Crystal  Space group  Functional  Remark  Maximum zone-center phonon frequency (no LO-TO splitting) [cm^-1]
ScMoSi  I41/amd  ML-r2SCAN  without LO-TO splitting  377
ferrous dititanate  C2/c  ML-r2SCAN+U  without LO-TO splitting  766
AcZnPO  R-3m  ML-r2SCAN  without LO-TO splitting  411
Cr3Sn  P63/mmc  ML-r2SCAN  without LO-TO splitting  242
ordered GeTe0.875Se0.125  R3m  ML-r2SCAN+rVV10  without LO-TO splitting  183
TiSiS4  Cmc21  ML-r2SCAN+rVV10  without LO-TO splitting  573
K3CaGaAs2O9  Pna21  ML-r2SCAN  without LO-TO splitting  899
MgIn2TeSe3  P2/c  ML-r2SCAN+rVV10  without LO-TO splitting  264